| crystal | symmetry | system | functional | remark | result |
|---|---|---|---|---|---|
| Fdd2 Ba3P4(010)/P63/mmc BN(0001) | - | - | ML-r2SCAN+rVV10 with HSE06 band edges | - | valence offset (film less substrate) 3.6 eV |
| a-Sr0.81Sb0.19 | - | - | ML-r2SCAN+rVV10 | a learned potential made the glass | density 3.6 g/cm³ |
| (10-11)-oriented La2Ga surface | P63/mmc | - | ML-DFT (PBEsol) | - | surface energy 0.9 J/m² |
| melt-quenched amorphous Sn28.8Si3.4Zn1.7O66.1 | - | - | ML-DFT (r2SCAN) | a learned potential made the glass | static dielectric constant 14 |
| RuInS3 | Pnma | - | ML-DFT (r2SCAN) | - | electron effective mass 2.5 electron masses |
| Na2CdSiS4 | P63 | - | ML-DFT (r2SCAN) | - | predicted band gap 3.1 eV |
| NaGeB6 | Cmce | interstitial Ge | ML-r2SCAN with HSE06 band edges | further charges may be stable | transition level above valence band (+1/0) 1.7 eV |
| MgAg6Se3S | P42/nmc | Li on Mg's site | ML-hybrid DFT (HSE06) | further charges may be stable | transition level above valence band (0/-1) 0.0 eV |